Surrogate-model predictions

With ML-predicted r2SCAN+rVV10, we obtain for Rb2Se(110) [Fm-3m] on a SrHfO3(001) [Pnma] substrate a work of interfacial separation of 0.8 J/m².

With ML-predicted r2SCAN+rVV10, we obtain for SrRuO3(010) [Pnma] on a BeTe(110) [F-43m] substrate (remark: this method failed a lab check: work of separation) a work of interfacial separation of 0.9 J/m².

Calculations on LiPb(11-20) [R-3m] on a Ca(111) [Fm-3m] substrate with ML-predicted r2SCAN+rVV10 yield a work of interfacial separation of 1.3 J/m².

With ML-predicted r2SCAN+rVV10, we obtain for Fm-3m Rh(110) on Fm-3m Rb2S(111) (remark: this method failed a lab check: work of separation) a work of interfacial separation of 0.9 J/m².

Calculations on Pnma PdGe(011) on R-3m LiPb(10-11) with ML-predicted r2SCAN+rVV10 yield a work of interfacial separation of 1.6 J/m².

With ML-predicted r2SCAN+rVV10, we obtain for ZrRu(111) [Pm-3m] on a Sc5Si3(0001) [P63/mcm] substrate a work of interfacial separation of 4.5 J/m².

Calculations on TaN(10-10) [P-6m2] on a CaNb2O4(100) [Pbcm] substrate with ML-predicted r2SCAN+rVV10 (remark: this method failed a lab check: work of separation) yield a work of interfacial separation of 2.2 J/m².

Calculations on SrMg2N2(0001) [P-3m1] on a ZnSe2(110) [Pa-3] substrate with ML-predicted r2SCAN+rVV10 yield a work of interfacial separation of 1.2 J/m².

Calculations on Ti5Si3(10-10) [P63/mcm] on a NaHF2(01-12) [R-3m] substrate with ML-predicted r2SCAN+rVV10 (remark: this method failed a lab check: work of separation) yield a work of interfacial separation of 1.1 J/m².

Calculations on I4/mcm Ir3Si(001) on Fm-3m La(111) with ML-predicted r2SCAN+rVV10 yield a work of interfacial separation of 4.4 J/m².

With ML-predicted r2SCAN+rVV10, we obtain for Ag(110) [Fm-3m] on a NiPS3(001) [C2/m] substrate (remark: this method failed a lab check: work of separation) a work of interfacial separation of 0.8 J/m².

With ML-predicted r2SCAN+rVV10, we obtain for BaNiF6(11-20) [R-3m] on a ZrO2(101) [P42/nmc] substrate a work of interfacial separation of 0.8 J/m².

With ML-predicted r2SCAN+rVV10, we obtain for Ba2Nb5O9(001) [P4/mmm] on a Fe(100) [Im-3m] substrate a work of interfacial separation of 3.2 J/m².

Calculations on Ti6O(10-10) [P-31c] on a CaTi2O4(001) [Cmcm] substrate with ML-predicted r2SCAN+rVV10 yield a work of interfacial separation of 3.1 J/m².

Calculations on MgF2(110) [P42/mnm] on a CdZnTe2(112) [P-4m2] [zincblende (110)] substrate with ML-predicted r2SCAN+rVV10 yield a work of interfacial separation of 0.5 J/m².

With ML-predicted r2SCAN+rVV10, we obtain for CuAu(101) [P4/mmm] on a K(100) [Im-3m] substrate a work of interfacial separation of 1.3 J/m².

With ML-predicted r2SCAN+rVV10, we obtain for LaZn(100) [Pm-3m] on a W(111) [Im-3m] substrate a work of interfacial separation of 3.9 J/m².

With ML-predicted r2SCAN+rVV10, we obtain for a La(001) coating on rock salt-structured TaN(001) (remark: this method has passed no lab check, and failed one on pairs that react) a work of separation (WoS) of 2 J/m².

With ML-predicted r2SCAN+rVV10, we obtain for PtSn(10-11) [P63/mmc] on a MoSi2(101) [I4/mmm] substrate a work of interfacial separation of 2.7 J/m².

With ML-predicted r2SCAN+rVV10, we obtain for Zr9S2(001) [I41/amd] on a ZrSiS(001) [P4/nmm] substrate a work of interfacial separation of 2.3 J/m².

With ML-predicted r2SCAN+rVV10, we obtain for SiTe2(0001) [P-3m1] on a SrIn2P2(0001) [P63/mmc] substrate (remark: this method failed a lab check: work of separation) a work of interfacial separation of 0.9 J/m².

Calculations on Fd-3m HfW2(110) on Fm-3m TiN(100) with ML-predicted r2SCAN+rVV10 yield a work of interfacial separation of 3.2 J/m².

With ML-predicted r2SCAN+rVV10, we obtain for Hf5Si3(10-11) [P63/mcm] on a MgCl2(0001) [P-3m1] substrate (remark: this method failed a lab check: work of separation) a work of interfacial separation of 0.4 J/m².

With ML-predicted r2SCAN+rVV10, we obtain for ThS2(011) [Pnma] on a BaTiO3(010) [Amm2] substrate a work of interfacial separation of 1.4 J/m².

With ML-predicted r2SCAN+rVV10, we obtain for CoB(210) [Pnma] on a CuAu3(100) [Pm-3m] substrate a work of interfacial separation of 3.3 J/m².

Calculations on YRh2(100) [Fd-3m] on a TiGa3(001) [I4/mmm] substrate with ML-predicted r2SCAN+rVV10 yield a work of interfacial separation of 4 J/m².

With ML-predicted r2SCAN+rVV10, we obtain for P63/mmc Ho(0001) on Fm-3m ZrB12(100) a work of interfacial separation of 4.1 J/m².

Calculations on ScNi2(100) [Fd-3m] on a Ta2Se(001) [P4/nmm] substrate with ML-predicted r2SCAN+rVV10 yield a work of interfacial separation of 1.7 J/m².

With ML-predicted r2SCAN+rVV10, we obtain for As(0001) [R-3m] on a Ca4P2O(001) [I4/mmm] substrate (remark: this method failed a lab check: work of separation) a work of interfacial separation of 0.5 J/m².

Calculations on a Ca(001) coating on CaZrO3(001) with ML-predicted r2SCAN+rVV10 (remark: this method failed a lab check: a work of adhesion's change between two substrates) yield a work of separation (WoS) of 1.1 J/m².

With ML-predicted r2SCAN+rVV10, we obtain for Fm-3m Pd(110) on Cmc21 Si2N2O(010) (remark: this method failed a lab check: work of separation) a work of interfacial separation of 2.1 J/m².

With ML-predicted r2SCAN+rVV10, we obtain for Pbcn MgNb2O6(100) on R-3m RbLuO2(0001) a work of interfacial separation of 0.9 J/m².